Machine-learning estimates, not calculations

surrogate HSE06 hybrid DFT predicts that the Zr-Y pair (Zr(O)–Y(Zr)) in monoclinic zirconia (P21/c) (remark: shallow levels aren't counted) has a (2−/3−) level relative to the valence band maximum of 5.19 eV.
surrogate HSE06 hybrid DFT gives the complex formed by an interstitial vanadium atom and Zn at a substitutional site in diamond cubic silicon (Fd-3m) (remark: shallow levels aren't counted) a (1+/0) level relative to the valence band maximum of 0.44 eV.